Output of a DFT surrogate for possibly hypothetical materials (not simulated directly).

MgSn2O5 (space group Cmcm), Cr on Sn's site by ML-r2SCAN with HSE06 band edges (remark: further charges may be stable) → transition level above valence band (0/-1) 2.66 eV
YAgSe2 (space group P212121), Mg on Y's site by ML-HSE06 (remark: further charges may be stable) → transition level above valence band (0/-1) 0.02 eV
stannite Ag2CdSnSe4, Li atom occupying a Cd lattice site (LiCd) by ML-r2SCAN with HSE06 band edges (remark: further charges may be stable) → transition level above valence band (0/-1) 0.04 eV
Sr4AlNbO8 (space group P21/c), Fe on Nb's site by ML-HSE06 (remark: further charges may be stable) → transition level above valence band (0/-1) 1.28 eV
ordered Sr0.75Ca2.25N2 (space group R-3, #148), Ca vacancy (VCa) by ML-HSE06 (remark: further charges may be stable) → transition level above valence band (0/-1) 0.69 eV
GeW2TeSe4 (space group P3, #143), N atom occupying a Te lattice site (NTe) by ML-HSE06 (remark: further charges may be stable) → transition level above valence band (0/-1) 0.38 eV
Y3ONS2 (space group C2/m), Mn on Y's site by ML-DD-RSH-CAM (remark: further charges may be stable) → transition level above valence band (0/-1) 1.52 eV
Ge2ON2 (space group Cmc21), C on N's site by ML-HSE06 (remark: further charges may be stable) → transition level above valence band (0/-1) 2.50 eV